Estimates, from a fitted model

Columns: ML-estimated band gap [eV]; ML-estimated Young's modulus [GPa]
NaSn2P3O12 = 4.85 116
Dy0.5Fe0.5AsO4 = 2.48 123
Zn2NF = 3.28 109
Cu0.03Ag0.97P = 1.18 64
Sr3BeSiN4 = 2.84 117
Ba4Sb2Se (#139) = 0.92 44.4
Cd0.4Cu0.6BiBrO2 = 1.85 59
In3Ga9MoWO22 = 3.55 180
Cu2Ge0.97Sn0.03S2Se = 1.42 75
HfPbSe3 = 0.91 47.8
Na3Nd2P3 = 1.32 75
HfPN3 (C2/c) = 3.37 289
GaP(TeO4)2 = 4.39 76
K0.9Na0.1SiHS3 = 3.97 23.1
CrIr(SbO3)2 = 1.59 130
Na2Ga2SiSe6 (#9) = 2.90 33.0
CuGa0.81Cr0.19O2 = 2.74 152
Na3AgGe3S8 = 2.66 31.7
Sn0.44Ge0.56O2 = 4.02 292
Cl3Cu4W2 = 1.18 61
Ce0.85Lu0.15O6 = 2.29 38.8
Pr3Sn2Rh3O11 = 1.50 169
DyEuO8P2 = 3.65 158
K2Na2Eu3.88Nd0.12Ta2O13 = 3.44 127
Cs2Pd0.96Pt0.04I4Br2 (#225) = 1.15 15.2
MgMn2Zn0.95Hg0.05Se4 = 2.85 45.8
Ga1.8In0.2CuS3.5 = 2.24 80
PbInO(AsO4) (#12) = 3.40 86
Ag3SCl = 1.23 28.5
In0.15Li1.85O2.3 = 3.64 103
Rb2Ti3ZnTe8 = 0.34 30.0
Cs3Ni0.84Cu0.16I4AsO3 = 1.89 16.6